Machine-learning estimates, not calculations

a P6222 NbSi2(0001)/F-43m ZnTe(111)A stack was studied in estimated r²SCAN+rVV10 (remark: this method failed a lab check: work of separation), where its work of separation equals 1.1 J m-2.
Within estimated r²SCAN+rVV10, P63/mmc Ta4AlC3(0001) on C2/m Ga4GeO8(201) (remark: this method failed a lab check: work of separation) is found to have a work of separation of 3.2 J m-2.
Within estimated r²SCAN+rVV10, I41/amd YSi2(001) on P63/mcm Hf5Ge3(10-10) is found to have a work of separation of 3.2 J m-2.
Within estimated r²SCAN+rVV10, a Pm-3m TbZn(110)/Fm-3m SnTe(110) stack (remark: this method failed a lab check: work of separation) is found to have a work of separation of 1.6 J m-2.
Within estimated r²SCAN+rVV10, a Pm-3m LaPd3(100)/Pnma PdSi(011) stack is found to have a work of separation of 3.4 J m-2.
P63/mmc Mg(10-11) on R-3c NaNO3(11-20) was studied in estimated r²SCAN+rVV10 (remark: this method failed a lab check: work of separation), where its work of separation equals 1.3 J m-2.
a Cmcm HfGe2(010)/Fdd2 Ag2O3(010) stack was studied in estimated r²SCAN+rVV10 (remark: this method failed a lab check: work of separation), where its work of separation equals 9.3 J m-2.
a Cmcm InBr(110)/P-4m2 CdZnTe2(100) [zincblende (110)] stack was studied in estimated r²SCAN+rVV10, where its work of separation equals 0.6 J m-2.
a Pnma CaZrO3(100)/P-4m2 Si3Ge(110) [diamond structure (100)] stack was studied in estimated r²SCAN+rVV10, where its work of separation equals 1.6 J m-2.
an I4/mcm Nb5Si3(110)/P6/mmm YB2(10-11) stack was studied in estimated r²SCAN+rVV10, where its work of separation equals 3.2 J m-2.
an Im-3m Mo(100)/Pm-3n Cr3Si(100) stack was studied in estimated r²SCAN+rVV10, where its work of separation equals 5.6 J m-2.
a Pm-3m LuMg(100)/P6/mmm BaAg5(10-10) stack was studied in estimated r²SCAN+rVV10, where its work of separation equals 2.6 J m-2.
Within estimated r²SCAN+rVV10, an Im-3m W(100)/P-43m Cu3TaS4(100) stack (remark: this method failed a lab check: work of separation) is found to have a work of separation of 2.5 J m-2.
Within estimated r²SCAN+rVV10, Ga(010) on PtSi(111) (MnP structure) (remark: this method has passed no lab check, and failed one on pairs that react) is found to have a work of separation of 2.2 J m-2.
Within estimated r²SCAN+rVV10, the MgO(001) (rock salt type)/Rh(001) interface (remark: this method failed a lab check: a work of adhesion's change between two substrates) is found to have a work of separation of 1.2 J m-2.
Al3Sc(111) on N-ended TaN(10−12) (tungsten carbide structure) was studied in estimated r²SCAN+rVV10 (remark: this method has passed no lab check, and failed one on pairs that react), where its work of separation equals 2.9 J m-2.
Within estimated r²SCAN+rVV10, a Pm-3m RuAl(100)/Pm-3m SrMg(110) stack is found to have a work of separation of 3 J m-2.
Fm-3m Rb2SnCl6(111) on P42/nmc ZrO2(101) was studied in estimated r²SCAN+rVV10, where its work of separation equals 0.4 J m-2.
Within estimated r²SCAN+rVV10, a Pa-3 CoS2(100)/R-3m La2GeI2(0001) stack (remark: this method failed a lab check: work of separation) is found to have a work of separation of 0.3 J m-2.
a Fm-3m PbTe(100)/Pnma BeAl2O4(010) stack was studied in estimated r²SCAN+rVV10, where its work of separation equals 0.8 J m-2.
Within estimated r²SCAN+rVV10, P63/mmc Zr(10-11) on Amm2 BaTiO3(100) (remark: this method failed a lab check: work of separation) is found to have a work of separation of 2.9 J m-2.
the SrO-ended SrTiO3(001) (cubic perovskite type)/RuAl(110) interface was studied in estimated r²SCAN+rVV10 (remark: this method failed a lab check: a work of adhesion's change between two substrates), where its work of separation equals 0.8 J m-2.
a P63/mmc NiSb(10-11)/Fd-3m LaPt2(100) stack was studied in estimated r²SCAN+rVV10, where its work of separation equals 2.6 J m-2.
a Ccce AuSn4(110)/P-62m Pd2Ge(10-10) stack was studied in estimated r²SCAN+rVV10, where its work of separation equals 2.2 J m-2.